Estimates for ideal, clean interfaces

Q: What does ML-predicted r²SCAN+rVV10 give for Zr5Al3C(0001) [P63/mcm] on top of KErS2(0001) [R-3m] (remark: this method failed a lab check: work of separation)?
A: The work of separation is 1.05 J/m².

Task: estimate the ML-predicted r²SCAN+rVV10 result for TiTe2(0001) [P-3m1] on top of ScPO4(100) [I41/amd] (remark: this method failed a lab check: work of separation).
Answer: work of separation 0.23 J/m²

Q: What does ML-predicted r²SCAN+rVV10 give for Pm-3m ZrRu(111) on Cmcm LaRh(001)?
A: The work of separation is 3.14 J/m².

Task: estimate the ML-predicted r²SCAN+rVV10 result for Cu2GeTe3(101) [Imm2] on top of Co2MnSn(111) [Fm-3m].
Answer: work of separation 2.68 J/m²

Q: What does ML-predicted r²SCAN+rVV10 give for Pnma BaCO3(001) on R-3m Ba3Nb2O8(01-12)?
A: The work of separation is 0.71 J/m².

Task: estimate the ML-predicted r²SCAN+rVV10 result for Ru2Si(001) [Pnma] on top of CuInS2(103) [I-42d] (remark: this method failed a lab check: work of separation).
Answer: work of separation 2.41 J/m²

Task: estimate the ML-predicted r²SCAN+rVV10 result for Zr5Al3C(10-10) [P63/mcm] on top of ThP(100) [Fm-3m].
Answer: work of separation 1.8 J/m²

Q: What does ML-predicted r²SCAN+rVV10 give for Ti3SiC2(0001) [P63/mmc] on top of IrO2(101) [P42/mnm]?
A: The work of separation is 6.31 J/m².

Q: What does ML-predicted r²SCAN+rVV10 give for ScAl3(111) [Pm-3m] on top of MoO2(101) [P42/mnm]?
A: The work of separation is 2.66 J/m².

Task: estimate the ML-predicted r²SCAN+rVV10 result for YB4(100) [P4/mbm] on top of ZnSe(111)B [F-43m] (remark: this method failed a lab check: work of separation).
Answer: work of separation 1.4 J/m²

Task: estimate the ML-predicted r²SCAN+rVV10 result for F-43m GaAs(111)B on P63mc ZnS(0001)A [4H polytype].
Answer: work of separation 2.17 J/m²

Q: What does ML-predicted r²SCAN+rVV10 give for W(110) [Im-3m] on top of HfTe2(0001) [P-3m1]?
A: The work of separation is 1.23 J/m².

Task: estimate the ML-predicted r²SCAN+rVV10 result for Nb2C(201) [Pnma] on top of Ir4Si5(001) [P21/m].
Answer: work of separation 4.5 J/m²

Q: What does ML-predicted r²SCAN+rVV10 give for Pb(111) [Fm-3m] on top of Te(10-10) [P3121] (remark: this method failed a lab check: work of separation)?
A: The work of separation is 0.53 J/m².

Task: estimate the ML-predicted r²SCAN+rVV10 result for ScAl3(110) [Pm-3m] on top of SrHfO3(001) [Pnma] (remark: this method failed a lab check: work of separation).
Answer: work of separation 2.13 J/m²

Q: What does ML-predicted r²SCAN+rVV10 give for Fm-3m Na2S(111) on Fm-3m Li2S(110)?
A: The work of separation is 0.44 J/m².

Task: estimate the ML-predicted r²SCAN+rVV10 result for YB12(111) [Fm-3m] on top of Ag3Sn(100) [Pmmn].
Answer: work of separation 1.95 J/m²

Q: What does ML-predicted r²SCAN+rVV10 give for I4/m Nb5Se4(110) on Cmcm ScGe(111)?
A: The work of separation is 1.29 J/m².

Q: What does ML-predicted r²SCAN+rVV10 give for AgGaTe2(110) [I-42d] on top of LuNbO4(010) [C2/c]?
A: The work of separation is 0.23 J/m².

Task: estimate the ML-predicted r²SCAN+rVV10 result for ZrH2(101) [I4/mmm] on top of TlInSe2(211) [I4/mcm] (remark: this method failed a lab check: work of separation).
Answer: work of separation 0.94 J/m²

Task: estimate the ML-predicted r²SCAN+rVV10 result for Cu(100) [Fm-3m] on top of ZnSe2(110) [Pa-3] (remark: this method failed a lab check: work of separation).
Answer: work of separation 1.91 J/m²

Q: What does ML-predicted r²SCAN+rVV10 give for NbSe2(0001) [P63/mmc] on top of TaB(010) [Cmcm]?
A: The work of separation is 2.81 J/m².